Estimated by a model fitted to DFT

## Zn(0001) on IrO2(110) (rutile structure)
ML-predicted r2SCAN+rVV10 results
remark: this method has passed no lab check, and failed one on pairs that react
separation work: 2.1 J m-2

## Mo (110) on top of C (111) (diamond structure)
ML-predicted r2SCAN+rVV10 results
remark: this method failed its lab check
separation work: 3.03 J m-2

## orthorhombic Cu2SnTe3 (010) deposited on tetragonal AgInSe2 (110)
ML-predicted r2SCAN+rVV10 results
remark: this method failed a lab check: work of separation
ideal work of separation (W_sep): 0.81 J m-2

## orthorhombic BaAg2 (011) deposited on hexagonal Sm (0001)
ML-predicted r2SCAN+rVV10 results
ideal work of separation (W_sep): 1.41 J m-2

## L21 Co2MnGe (110) deposited on trigonal BaMg2As2 (0001)
ML-predicted r2SCAN+rVV10 results
remark: this method failed a lab check: work of separation
ideal work of separation (W_sep): 1.63 J m-2

## P63mc CdS(11-20) on I-42d CuInSe2(110)
ML-predicted r2SCAN+rVV10 results
ideal work of separation (W_sep): 0.42 J m-2

## antifluorite Na2O (110) deposited on tetragonal ZnSnP2 (100)
ML-predicted r2SCAN+rVV10 results
ideal work of separation (W_sep): 0.7 J m-2

## orthorhombic YGe3 (001) deposited on α-W (110)
ML-predicted r2SCAN+rVV10 results
ideal work of separation (W_sep): 3.45 J m-2

## hexagonal Hf (10-10) deposited on B1 KI (100)
ML-predicted r2SCAN+rVV10 results
remark: this method failed a lab check: work of separation
ideal work of separation (W_sep): 0.74 J m-2

## P4/mbm Mo3B2(100) on Pbcn Mo2C(111)
ML-predicted r2SCAN+rVV10 results
ideal work of separation (W_sep): 5.18 J m-2

## cubic SrPd2 (111) deposited on rhombohedral HgIn (01-12)
ML-predicted r2SCAN+rVV10 results
ideal work of separation (W_sep): 2.09 J m-2

## rhombohedral Bi4Se3 (0001) deposited on fcc Rh (110)
ML-predicted r2SCAN+rVV10 results
ideal work of separation (W_sep): 2.23 J m-2

## tetragonal BaTiO3 (110) deposited on perovskite CaSnO3 (001)
ML-predicted r2SCAN+rVV10 results
ideal work of separation (W_sep): 2.75 J m-2

## tetragonal CuAlSe2 (110) deposited on monoclinic SrNb2O6 (010)
ML-predicted r2SCAN+rVV10 results
ideal work of separation (W_sep): 0.8 J m-2

## fcc Rh (111) deposited on tetragonal CrO2 (101)
ML-predicted r2SCAN+rVV10 results
ideal work of separation (W_sep): 2.42 J m-2

## cubic Yb (111) deposited on CsCl-type TmTl (111)
ML-predicted r2SCAN+rVV10 results
ideal work of separation (W_sep): 1.77 J m-2